{"compound": "MgLa2Te4", "space_group": "I-4", "system": "(103) surface", "method": "ML-r2SCAN", "surface formation energy [J m⁻²]": 0.48}
{"compound": "Cu₃Si₂(111) slab", "space_group": "P4/mbm", "method": "ML-r2SCAN", "surface formation energy [J m⁻²]": 0.88}